# Surrogate-model predictions (not first-principles results)

With ML-r2SCAN with hybrid band edges, we obtain for amorphous Sc0.7Sm0.3O0.91N0.39 on GaN (remark: a learned potential made the glass; this method failed a lab check; 4f levels left out) an electron barrier of 1.0 eV. Calculations on the a-Ta0.9Zr0.1O2.45/ML MoS2 interface with ML-r2SCAN with hybrid band edges (remark: a learned potential made the glass; this method failed a lab check) yield an electron barrier of 1.2 eV. With ML-r2SCAN with hybrid band edges, we obtain for the a-V0.7Mg0.3O2.05/4H-SiC interface (remark: a learned potential made the glass; this method failed a lab check) an electron barrier of -0.1 eV. Calculations on the a-Be0.7Y0.3O1.15/InGaAs2 interface with ML-r2SCAN with hybrid band edges (remark: a learned potential made the glass; this method failed a lab check) yield an electron barrier of 3.4 eV. Calculations on amorphous Hf0.6Ge0.4O2 on Si with ML-r2SCAN with hybrid band edges (remark: a learned potential made the glass; this method failed a lab check) yield an electron barrier of 1.2 eV. With ML-r2SCAN with hybrid band edges, we obtain for amorphous Hf0.6Sc0.4Se1.54N0.17 on GaN (remark: a learned potential made the glass; this method failed a lab check) an electron barrier of 0.9 eV. Calculations on the a-Hf0.6Ga0.4O1.8/ML MoS2 interface with ML-r2SCAN with hybrid band edges (remark: a learned potential made the glass; this method failed a lab check) yield an electron barrier of 1.7 eV. With ML-r2SCAN with hybrid band edges, we obtain for the a-Zn0.8Ga0.2O2.3/ML MoTe2 interface (remark: a learned potential made the glass; this method failed a lab check) an electron barrier of 0.2 eV. Calculations on the a-TbN/InP interface with ML-r2SCAN with hybrid band edges (remark: a learned potential made the glass; this method failed a lab check; 4f levels left out) yield an electron barrier of 0.8 eV. With ML-r2SCAN with hybrid band edges, we obtain for the a-Zr0.7Ge0.3O2/4H-SiC interface (remark: a learned potential made the glass; this method failed a lab check) an electron barrier of 0.6 eV. With ML-r2SCAN with hybrid band edges, we obtain for amorphous Si0.6Ga0.4O1.54N0.17 on GaN (remark: a learned potential made the glass; this method failed a lab check) an electron barrier of 2.3 eV. Calculations on the a-Tb0.7Hf0.3ON0.43/GaN interface with ML-r2SCAN with hybrid band edges (remark: a learned potential made the glass; this method failed a lab check; 4f levels left out) yield an electron barrier of 1.1 eV. Calculations on amorphous La2Si2O7 on 3C-SiC with ML-r2SCAN with hybrid band edges (remark: a learned potential made the glass; this method failed a lab check) yield an electron barrier of 3.4 eV. Calculations on the a-Si0.9B0.1O0.43N1.01/Ge interface with ML-r2SCAN with hybrid band edges (remark: a learned potential made the glass; this method failed a lab check) yield an electron barrier of 3.2 eV. With ML-r2SCAN with hybrid band edges, we obtain for the a-Al0.8Ga0.2O1.5/SiGe interface (remark: a learned potential made the glass; this method failed a lab check) an electron barrier of 1.4 eV. Calculations on amorphous P0.7Hf0.3O2.35 on 4H-SiC with ML-r2SCAN with hybrid band edges (remark: a learned potential made the glass; this method failed a lab check) yield an electron barrier of 3.6 eV.